| Formula | Theory | Remark | Ideal work of separation (W_sep) [J/m²] |
|---|---|---|---|
| interface between Rh(111) and N-ended ε-Fe2N-type Ta2N(−12−11) | ML-r2SCAN+rVV10 | this method failed a lab check | 4.28 |
| interface between Re(0001) and scheelite-type SrMoO4(001) | ML-r2SCAN+rVV10 | this method failed a lab check | 1.08 |
| Nb(110) on VC(001) (rock salt structure) | ML-r2SCAN+rVV10 | this method failed a lab check | 4.04 |
| interface between Ag(001) and orthorhombic perovskite-type NaTaO3(001) | ML-r2SCAN+rVV10 | this method failed a lab check | 0.63 |
| interface between Ce(001) and HfO2(001) (baddeleyite type) | ML-r2SCAN+rVV10 | this method failed a lab check | 2.06 |
| interface between Pb(111) and calcite-type MgCO3(10−14) | ML-r2SCAN+rVV10 | this method failed a lab check | 0.30 |
| interface between Ti(0001) and TiSi2(111) (C54 type) | ML-r2SCAN+rVV10 | this method failed a lab check | 4.21 |
| interface between TiAl(101) and rhombohedral MoB2-type MoB2(10−14) | ML-r2SCAN+rVV10 | this method failed a lab check | 3.93 |
| Tl(0001) on BaF2(111) (fluorite structure) | ML-r2SCAN+rVV10 | this method failed a lab check | 0.31 |
| interface between CuAu(101) and Zr-ended aluminium diboride-type ZrB2(0001) | ML-r2SCAN+rVV10 | this method failed a lab check | 4.05 |
| Ni(111) on LaAlO3(10−10) (rhombohedral perovskite structure) | ML-r2SCAN+rVV10 | this method failed a lab check | 1.24 |
| interface between In(101) and Al-ended 211 MAX-type Ti2AlC(0001) | ML-r2SCAN+rVV10 | this method failed a lab check | 1.49 |
| Os(0001) on Ti2N(111) (anti-rutile structure) | ML-r2SCAN+rVV10 | this method failed a lab check | 4.27 |
| interface between Pd(001) and Hf-ended orthorhombic perovskite-type SrHfO3(101) | ML-r2SCAN+rVV10 | this method failed a lab check | 1.60 |
| interface between TiAl(101) and CrB-type NbB(111) | ML-r2SCAN+rVV10 | this method failed a lab check | 4.02 |
| interface between Rh(111) and calcite-type MgCO3(10−14) | ML-r2SCAN+rVV10 | this method failed a lab check | 0.66 |